{"formula": "La3V2Fe2IrO14", "sg": "C2/m, no. 12", "xc": "ML-r²SCAN+U", "estimated hydrostatic deformation potential of the gap (dE_g/dlnV) [eV]": 0.13}
{"formula": "Cr(AlF4)2", "sg": "C2/c, no. 15", "xc": "ML-r²SCAN+U", "estimated hydrostatic deformation potential of the gap (dE_g/dlnV) [eV]": 0.97}
{"formula": "Sr15Ge4Pt6O35", "sg": "R32, no. 155", "xc": "ML-DFT (r2SCAN)", "estimated hydrostatic deformation potential of the gap (dE_g/dlnV) [eV]": -1.40}
{"formula": "NiSi2Au2O8", "sg": "Pnma, no. 62", "xc": "ML-DFT (r2SCAN)", "estimated hydrostatic deformation potential of the gap (dE_g/dlnV) [eV]": -0.23}
{"formula": "NaBiO2 (sodium bismuth oxide)", "sg": "R-3c, no. 167", "xc": "ML-DFT (r2SCAN)", "estimated hydrostatic deformation potential of the gap (dE_g/dlnV) [eV]": 1.27}
{"formula": "Ta2Cr2FeMo3AsO18", "sg": "P21, no. 4", "xc": "ML-r²SCAN+U", "estimated hydrostatic deformation potential of the gap (dE_g/dlnV) [eV]": 1.06}
{"formula": "NaCrTi2O6 (sodium chromium titanium oxide)", "sg": "C2/c, no. 15", "xc": "ML-r²SCAN+U", "estimated hydrostatic deformation potential of the gap (dE_g/dlnV) [eV]": -0.21}
{"formula": "SrLi4S3 (strontium lithium sulfide)", "sg": "Cmcm, no. 63", "xc": "ML-DFT (r2SCAN)", "estimated hydrostatic deformation potential of the gap (dE_g/dlnV) [eV]": 1.46}
{"formula": "Sr7H11MnN5O7", "sg": "P-1, no. 2", "xc": "ML-r²SCAN+rVV10", "estimated hydrostatic deformation potential of the gap (dE_g/dlnV) [eV]": -0.13}
{"formula": "Ba3Sr2CaTe6", "sg": "C2/m", "xc": "ML-r²SCAN+rVV10", "estimated hydrostatic deformation potential of the gap (dE_g/dlnV) [eV]": 2.43}
{"formula": "C8H6ICl3S", "sg": "P-1, no. 2", "xc": "ML-r²SCAN+rVV10", "estimated hydrostatic deformation potential of the gap (dE_g/dlnV) [eV]": 0.66}
{"formula": "Li3AlGeO5", "sg": "Pna21, no. 33", "xc": "ML-DFT (r2SCAN)", "estimated hydrostatic deformation potential of the gap (dE_g/dlnV) [eV]": -3.40}
{"formula": "Sr6Ni7F26 (strontium nickel fluoride)", "sg": "Immm, no. 71", "xc": "ML-r²SCAN+U", "estimated hydrostatic deformation potential of the gap (dE_g/dlnV) [eV]": 0.29}
{"formula": "Al3SnN3O9", "sg": "Pca21, no. 29", "xc": "ML-r²SCAN+rVV10", "estimated hydrostatic deformation potential of the gap (dE_g/dlnV) [eV]": 2.29}
{"formula": "C26H32Mn2Se6O12", "sg": "P-1", "xc": "ML-r²SCAN+rVV10", "estimated hydrostatic deformation potential of the gap (dE_g/dlnV) [eV]": 1.86}
{"formula": "Nd2Ge4CN6", "sg": "P21/c, no. 14", "xc": "ML-DFT (r2SCAN)", "remark": "4f levels left out", "estimated hydrostatic deformation potential of the gap (dE_g/dlnV) [eV]": -4.45}
{"formula": "BaMg2Sb2", "sg": "P-3m1", "xc": "ML-r²SCAN+rVV10", "estimated hydrostatic deformation potential of the gap (dE_g/dlnV) [eV]": 1.13}
{"formula": "Cu2BeSiSe4", "sg": "I-42m, no. 121", "xc": "ML-r²SCAN+rVV10", "estimated hydrostatic deformation potential of the gap (dE_g/dlnV) [eV]": -2.96}
{"formula": "S6O2F4", "sg": "P21/c, no. 14", "xc": "ML-r²SCAN+rVV10", "estimated hydrostatic deformation potential of the gap (dE_g/dlnV) [eV]": 1.13}
{"formula": "Rb2MoO3S", "sg": "C2/m, no. 12", "xc": "ML-DFT (r2SCAN)", "estimated hydrostatic deformation potential of the gap (dE_g/dlnV) [eV]": 1.02}
{"formula": "CdSO3", "sg": "R-3", "xc": "ML-DFT (r2SCAN)", "estimated hydrostatic deformation potential of the gap (dE_g/dlnV) [eV]": -4.02}
{"formula": "Th3GeO8", "sg": "I-42m", "xc": "ML-DFT (r2SCAN)", "estimated hydrostatic deformation potential of the gap (dE_g/dlnV) [eV]": -2.01}
{"formula": "KNbO(SeO3)2", "sg": "Cmc21", "xc": "ML-r²SCAN+rVV10", "estimated hydrostatic deformation potential of the gap (dE_g/dlnV) [eV]": 1.28}
{"formula": "BiO2 (bismuth oxide)", "sg": "P21, no. 4", "xc": "ML-DFT (r2SCAN)", "estimated hydrostatic deformation potential of the gap (dE_g/dlnV) [eV]": -1.36}
{"formula": "Zn4CaO5", "sg": "I4/m", "xc": "ML-DFT (r2SCAN)", "estimated hydrostatic deformation potential of the gap (dE_g/dlnV) [eV]": -5.27}
{"formula": "KMgVO4 (potassium magnesium vanadium oxide)", "sg": "P21/m, no. 11", "xc": "ML-DFT (r2SCAN)", "estimated hydrostatic deformation potential of the gap (dE_g/dlnV) [eV]": -0.54}
{"formula": "Ca2Cu2CoO2Se2", "sg": "I4/mmm, no. 139", "xc": "ML-DFT (r2SCAN)", "estimated hydrostatic deformation potential of the gap (dE_g/dlnV) [eV]": -4.58}
{"formula": "AlMoO3", "sg": "R-3", "xc": "ML-DFT (r2SCAN)", "estimated hydrostatic deformation potential of the gap (dE_g/dlnV) [eV]": -0.02}
{"formula": "AgGe4W2O12", "sg": "C2, no. 5", "xc": "ML-r²SCAN+U", "estimated hydrostatic deformation potential of the gap (dE_g/dlnV) [eV]": -1.20}
{"formula": "Ag2HgSiS4", "sg": "Pna21, no. 33", "xc": "ML-r²SCAN+rVV10", "estimated hydrostatic deformation potential of the gap (dE_g/dlnV) [eV]": -2.08}
{"formula": "Rb3Sb2Cl9", "sg": "P21, no. 4", "xc": "ML-r²SCAN+rVV10", "estimated hydrostatic deformation potential of the gap (dE_g/dlnV) [eV]": 2.31}
{"formula": "ZnS2O6F2", "sg": "P-3, no. 147", "xc": "ML-r²SCAN+rVV10", "estimated hydrostatic deformation potential of the gap (dE_g/dlnV) [eV]": -0.99}